# Estimates from a network trained on simulations (not calculations)

According to ML-DFT (LDA), Sn<sub>2</sub>S(103) surface [Imma] has a work function of 4.40 eV.
According to ML-r²SCAN+D3, As<sub>17</sub>Ge<sub>17</sub>Se<sub>23</sub>Te<sub>43</sub> glass (remark: a learned potential made the glass) has a formation energy per atom (ΔE<sub>f</sub>) of 0.02 eV/atom.
At the ML-r²SCAN+rVV10 level, the (001) surface of Na3GdBr6 [P21/c] shows an IP of 7.06 eV.
According to ML-r²SCAN+rVV10 with HSE06 band edges, the CrB-type TaB(111)/tetragonal LaCuOS(001) interface (remark: this method failed a lab check) has a φ<sub>Bn</sub> of 1.74 eV.
At the ML-DFT-r2SCAN level, a neutral vacancy on the oxygen sublattice in BeMoO<sub>4</sub> [P-43m] (O-rich) shows a defect formation enthalpy ΔH<sub>f</sub> of 5.09 eV.
According to an ML model of a dielectric-dependent hybrid+SOC, La<sub>0.5</sub>Y<sub>0.5</sub>Al<sub>0.5</sub>Ga<sub>0.5</sub>O<sub>3</sub>/PbTiO<sub>3</sub> grown on LaAlO<sub>3</sub>(001) (remark: this method failed a lab check) has a CBO (PbTiO<sub>3</sub> relative to La<sub>0.5</sub>Y<sub>0.5</sub>Al<sub>0.5</sub>Ga<sub>0.5</sub>O<sub>3</sub>) of -3.08 eV.
According to ML-DFT-r2SCAN, Zr<sub>6</sub>At<sub>12</sub>H<sub>6</sub>C<sub>7</sub>Cl<sub>2</sub> [P-4] has a ΔH<sub>f</sub> of -0.71 eV/atom.
According to ML-DFT-r2SCAN, LiNb4AlAg9Pd9 [Pm] has an intrinsic resistivity at 300 K of 36.2 μΩ-cm.
At the ML-DFT-r2SCAN level, a neutral vacancy on the iron sublattice in Fe<sub>3</sub>Ni [Pm-3m] (Fe-rich) shows a defect formation enthalpy ΔH<sub>f</sub> of 1.62 eV.
At the ML-DFT-r2SCAN level, amorphous SiO2/HfO2 with an oxide layer of 75% Eu and 25% Th (remark: a learned potential made the glass; this method failed a lab check; the HfO2 is largely crystalline) shows a threshold voltage shift ΔV<sub>th</sub> of -0.398 V.
At the ML-DFT-r2SCAN level, TiNiSi-type MnCoGe(100) surface shows a work function of 4.02 eV.
At the ML-DFT-r2SCAN level, Mg<sub>12</sub>Ni<sub>5</sub>Ti<sub>2</sub>O<sub>21</sub>(102) surface [C2] shows an IP of 4.50 eV.
At the ML-r²SCAN+rVV10 with HSE06 band edges level, a VN(100) contact to ML BiOCl (remark: this method failed a lab check) shows a φ<sub>Bn</sub> of -0.39 eV.
At the ML-DFT-r2SCAN level, Al<sub>3</sub>B<sub>2</sub> [Cmmm] shows a ΔH<sub>f</sub> of 0.03 eV/atom.
At the ML-RPBE level, TiNb<sub>5</sub>C<sub>3</sub>(0001) surface [P31m] shows an E<sub>ads</sub> of CO (RPBE) of -2.66 eV.
According to ML-r²SCAN+U, Sr<sub>2</sub>MgIn<sub>8</sub>Fe<sub>3</sub>Cu<sub>2</sub>O<sub>20</sub> [P1] has a G-modulus of 50 GPa.